Machine-learning estimates, not calculations

W2C(010)/MgTe2(110) interface; estimated r2SCAN+rVV10 (remark: this method failed a lab check: work of separation); work of separation 2.3 J/m2
IrO2(110)/BiOI(001) interface; estimated r2SCAN+rVV10 (remark: this method failed a lab check: work of separation); work of separation 0.6 J/m2
I4/mcm Ta2Ni(101) on I4/mmm ZrAl3(001); estimated r2SCAN+rVV10; work of separation 4 J/m2
Bi2MgO6(110)/HfGeO4(112) interface; estimated r2SCAN+rVV10; work of separation 1.5 J/m2
YB6(110)/YGe(001) interface; estimated r2SCAN+rVV10; work of separation 2.6 J/m2
La2Zr2O7(110)/KMgH3(110) interface; estimated r2SCAN+rVV10; work of separation 0.6 J/m2
P3112 V6C5(0001) on Pnma Fe3C(010); estimated r2SCAN+rVV10; work of separation 5.2 J/m2
Fm-3m Rh(111) on R-3m PdCoO2(01-15); estimated r2SCAN+rVV10; work of separation 3 J/m2